According to ML-r²SCAN+rVV10, a-Ta16B16N40H28 (at.%, ρ = 2.492 g/cm³) (remark: a learned potential made the glass) has a formation energy of -0.8 eV/atom.
At the ML-r²SCAN+rVV10 level, a-P32Te30Se38 (at.%) (remark: a learned potential made the glass) shows a Young's modulus of 17 GPa.
According to ML-r²SCAN, a neutral vacancy on the Ir sublattice in IrMo2C (P42/mcm) (Ir-rich) has a formation energy of 2.2 eV.
At the ML-r²SCAN+rVV10 level, spinel ZnAl2S4(110) grown on monoclinic HfSe3(001) (remark: this method failed a lab check) shows a work of separation of 0.2 J/m².